These notes report only estimates from a machine-learned model of what the named methods would give, not calculations or measurements. Some random noise has been added.

Result for Pt at an interstitial site neighboring a vanadium substitutional in diamond-cubic Ge (Fd-3m), estimated HSE06 level, pairing energy for neutral pair from neutral constituents (energy cost of separating the pair): 1.2 eV.
Property: dopant segregation energy (positive if the dopant prefers the semiconductor interior to every interface site); system: the CoSi/Si (111) heterointerface hosting the Ni interstitial (remark: an idealized interface); estimated r²SCAN value: -1.45 eV.
This section concerns the Ni<sub>Si</sub>-Ni<sub>Si</sub> complex in zinc-blende Si<sub>0.5</sub>Ge<sub>0.5</sub> (compositionally ordered alloy), whose binding energy (positive if they attract) (between neutral defects) in estimated HSE06 is 0.3 eV.
With the estimated HSE06 functional, the binding energy (positive if they attract) (between neutral defects) for La on Ge's site next to W on Ge's site in diamond-cubic Ge (Fd-3m) works out to 2.0 eV.
For a system consisting of the interface between Au (111) and Ta$_{2}$Si (112) (CuAl2 type) containing Cr at an areal density of 13.7 nm^-2 (remark: not checked against measurements), the estimated r²SCAN interfacial work of separation (both surfaces relaxed, impurity retained by the one that binds it more strongly) is 2.9 J/m2.
Method: estimated r²SCAN; property: interface segregation energy (referenced to the dopant inside the semiconductor, negative if the best interface site attracts it); structure: N occupying one Si site placed at the Zr$_{5}$Ge$_{3}$ (Mn5Si3 type)-on-SiGe (001) interface (remark: an idealized interface); value: -5.3 eV.
Entry for the complex formed by vanadium on the silicon site and sodium on the germanium site in zincblende Si0.5Ge0.5 (F-43m, compositionally ordered alloy): estimated HSE06 binding energy (positive if they attract) (between neutral defects) = 2.7 eV.
Within estimated r²SCAN, the relaxed interfacial work of separation for Ni (111) in contact with Si$_{3}$N$_{4}$ (0001) (α-silicon nitride structure) across an interface containing 1.9e14 atoms/cm² of O (remark: not checked against measurements) comes to 1.8 J/m2.
Property: segregation energy (dopant energy at the best interface site minus that inside the semiconductor); system: an interstitial Mo atom at the Gd$_{3}$Si$_{5}$/Si (110) interface (remark: an idealized interface); estimated r²SCAN value: -2.9 eV.
Using estimated HSE06, we find that the binding energy of the complex (positive if bound) for neutral defects for Mn on Ge's site next to interstitial Ti in diamond-cubic Ge (Fd-3m) is 3.0 eV.
In the estimated HSE06 description of Au on N's site next to Cu on N's site in Si2N2O (Cmc21), the Eb (neutral defects, energy cost of separating the pair) is 1.10 eV.
Estimated HSE06 predicts the binding energy (neutral defects, isolated defects minus complex) for a defect pair of an interstitial Al atom and an interstitial Na atom in zinc blende SiGe (F-43m, ordered arrangement of the alloy atoms) to be 0.9 eV.
Modelling Sn (100) on MoO$_{2}$ ($\bar{1}$01) (tugarinovite type) with P at an areal density of 9.2 nm^-2 trapped beneath the film (remark: not checked against measurements) with estimated r²SCAN, one finds that the relaxed separation work (lower of the values for leaving the impurity on the film or on the substrate) is about 0.6 J/m2.
Based on estimated HSE06, the binding energy (positive if they attract) (between neutral defects) for the complex formed by aluminum on the germanium site and carbon in an interstitial position in zinc-blende Si0.5Ge0.5 (an ordered alloy) is estimated at 1.86 eV.
Estimated solute segregation energy (energy with the dopant at its preferred interface site less that with it in the semiconductor) for substitutional Be on the Si site at the junction of NbPt$_{2}$ and Si (111) (remark: an idealized interface) (estimated r²SCAN): -2.0 eV.
According to estimated r²SCAN, the segregation energy (minimum dopant energy over interface sites minus its energy within the semiconductor) for Al on the Ge sublattice at the junction of a-La$_{2}$O$_{3}$ and Ge (001) (remark: an idealized interface; a learned potential made the glass) equals -2.9 eV.
Property: association energy for neutral defects (positive if bound); system: a scandium-for-tin substitution adjacent to a phosphorus-for-oxygen substitution in α-SnO; estimated HSE06 value: about 0.1 eV.
According to estimated HSE06, the complex binding energy (positive means attraction) for neutral defects for the P(Si)-Pd(i) complex in zinc-blende Si0.5Ge0.5 (alloy in an ordered configuration) equals 0.6 eV.
